# Surrogate-model predictions (not calculations)

[ML-r2SCAN] Sc₈Ta₁₀TiRu (No. 123): optical absorption per unit volume of a small spherical particle in water between 700 and 1350 nm = 4.6 μm²/μm³
[ML-r2SCAN] Ti6Pd5Pt (Cmmm): optical absorption per unit volume of a small spherical particle in water between 700 and 1350 nm = 4.7 μm²/μm³
[ML-r2SCAN] Mn5CrRu4 (P4/mmm): optical absorption per unit volume of a small spherical particle in water between 700 and 1350 nm = 4.6 μm²/μm³
[ML-r2SCAN] Al₃YAu₂ (No. 123): optical absorption per unit volume of a small spherical particle in water between 700 and 1350 nm = 6.3 μm²/μm³
[ML-r2SCAN] Zr₃C₂S (No. 194): optical absorption per unit volume of a small spherical particle in water between 700 and 1350 nm = 5.6 μm²/μm³
[ML-r2SCAN] Sr₂AlGa (No. 123): optical absorption per unit volume of a small spherical particle in water between 700 and 1350 nm = 6.6 μm²/μm³
[ML-r2SCAN] Ni₅Co₄Ru (No. 123): optical absorption per unit volume of a small spherical particle in water between 700 and 1350 nm = 3.2 μm²/μm³
[ML-r2SCAN] Ti4CdGaN2 (P-6m2): optical absorption per unit volume of a small spherical particle in water between 700 and 1350 nm = 5.1 μm²/μm³
[ML-r2SCAN+rVV10] Sn₂PdPt₃Bi₄ (No. 164): optical absorption per unit volume of a small spherical particle in water between 700 and 1350 nm = 4.0 μm²/μm³
[ML-r2SCAN] Ba5InGa2 (I4/mcm): optical absorption per unit volume of a small spherical particle in water between 700 and 1350 nm = 7.2 μm²/μm³
[ML-r2SCAN] Pt5Ni4 (I4/mmm): optical absorption per unit volume of a small spherical particle in water between 700 and 1350 nm = 2.6 μm²/μm³
[ML-r2SCAN] Mg₃Pd₂Al (No. 227): optical absorption per unit volume of a small spherical particle in water between 700 and 1350 nm = 4.5 μm²/μm³
[ML-r2SCAN] Ni₄In (No. 87): optical absorption per unit volume of a small spherical particle in water between 700 and 1350 nm = 4.4 μm²/μm³
[ML-r2SCAN] Al₄MgPdZn₂ (No. 166): optical absorption per unit volume of a small spherical particle in water between 700 and 1350 nm = 3.6 μm²/μm³
[ML-r2SCAN] Sr₂CaCu₂ (No. 127): optical absorption per unit volume of a small spherical particle in water between 700 and 1350 nm = 6.0 μm²/μm³
[ML-r2SCAN] TiW₂Ni₃ (No. 65): optical absorption per unit volume of a small spherical particle in water between 700 and 1350 nm = 4.0 μm²/μm³